Formula & Space group & Method & Result \\
\hline
TiCo$_{3}$Pt$_{4}$ & R3m, rhombohedral & ML-r²SCAN & lowest energy among non-FM spin configurations, referenced to FM 1 meV per magnetic atom \\
film of InGa$_{3}$N$_{4}$(010) [wurtzite (11-20)] on RuSb$_{2}$(110) & - & ML-r2SCAN+rVV10 with HSE06 band edges & conduction band offset (InGa$_{3}$N$_{4}$ relative to RuSb$_{2}$) 0.6 eV \\